ML-r2SCAN with hybrid band edges gives GaN with an a-Sn₀.₉N₀.₁O₂.₀₅ overlayer (remark: a learned potential made the glass; this method failed a lab check) an electron tunneling barrier of -1.07 eV.
ML-r2SCAN gives Cd3PaAs5O18 in P321 an optical dielectric constant calculated with r2SCAN of 3.44.
ML-r2SCAN predicts that Co₄Cu₅Ti in C222₁, orthorhombic has a modulus of elasticity in shear of 66 GPa.
ML-r2SCAN+U predicts that Mg₃Fe₄Mo₆O₂₄ in P-1, triclinic has a m_e* of 11.4 m_e.